A fitted model's guesses for real and hypothetical materials (not simulated directly)

We ran ML-r2SCAN+rVV10 on glassy Ti–Bi–W–O (22.9 at.% Ti, 7.7 at.% Bi, 3 at.% W and 66.4 at.% O) (remark: a learned potential made the glass) and found that its material density is 5.63 g/cm³.
When glassy Si–Zr–Sr–Al–O (20.4 at.% Si, 6.5 at.% Zr, 6.1 at.% Sr, 2.9 at.% Al and 64.2 at.% O) is calculated with ML-r2SCAN+rVV10 (remark: a learned potential made the glass), the material density is 3.28 g/cm³.
When amorphous Pb86Al8Si6 oxide is calculated with ML-r2SCAN+rVV10 (remark: a learned potential made the glass), the material density is 7.63 g/cm³.
We ran ML-DFT (r2SCAN) on melt-quenched amorphous ZrMo (atomic ratio Zr:Mo = 83:17) (remark: a learned potential made the glass) and found that its material density is 6.98 g/cm³.